Machine-learning estimates, not calculations

When interstitial Nb [+5] in LaAlO3 (rhombohedral) is calculated with estimated r2SCAN, the energy barrier for diffusion (excluding formation) is 3 eV.